Y2ScAuAl3Ge2 (Amm2, #38) by ML-r²SCAN → ρ0 × λ 21.0 ×10⁻¹⁶ Ω m²